Approximate values: calculated results with some random noise added.

We report the approximate r²SCAN+rVV10 with HSE06 band edges CBO (AlNbO₄ − InSe) for InSe(0001) [P-6m2] with an AlNbO₄(001) [C2/m] overlayer as about 1.07 eV.
The approximate r²SCAN+rVV10 with HSE06 band edges result for the CBO (Sr₂Si − SiO₂) of SiO₂(001) [I-42d] with a Sr₂Si(100) [Pnma] overlayer is -0.7 eV.
Result for SnS₂(0001) [P-3m1] with a BP(111)B [F-43m] overlayer, approximate r²SCAN+rVV10 with HSE06 band edges level, CBO (BP − SnS₂): 0.40 eV.
Entry for Pnma Sr3SiO(100) on Pnma SrV2O6(001): approximate r²SCAN+rVV10 with HSE06 band edges CBO (Sr₃SiO − SrV₂O₆) = 0.96 eV.
Q: What is the approximate r²SCAN+rVV10 with HSE06 band edges CBO (CaO₂ − LuTaO₄) for LuTaO₄(11-1) [P2/c] with a CaO₂(001) [I4/mmm] overlayer? A: -0.6 eV.
Note that the approximate r²SCAN+rVV10 with HSE06 band edges CBO (Ta₂O₅ − Te) for Te(10-10) [P3₁21] with a Ta₂O₅(100) [C2/c] overlayer is 0.49 eV.
Evaluating the CBO (HfO₂ − SiO₂) for P42/nmc HfO2(001) on P41212 SiO2(001) with approximate r²SCAN+rVV10 with HSE06 band edges gives -0.71 eV.
Turning to K₂Se(111) [Fm-3m] with a CaMg₂Bi₂(0001) [P-3m1] overlayer, the approximate r²SCAN+rVV10 with HSE06 band edges CBO (CaMg₂Bi₂ − K₂Se) amounts to about -0.22 eV.
System: ScTaO₄(010) [P2/c] with a Nb₂O₅(111) [C2/c] overlayer; functional: approximate r²SCAN+rVV10 with HSE06 band edges; CBO (Nb₂O₅ − ScTaO₄): about -1.87 eV.
Approximate r²SCAN+rVV10 with HSE06 band edges puts the CBO (Cu₂ZnSiS₄ − SnSe) for SnSe(100) [Pnma] with a Cu₂ZnSiS₄(110) [Pmn2₁] overlayer at 1.2 eV.
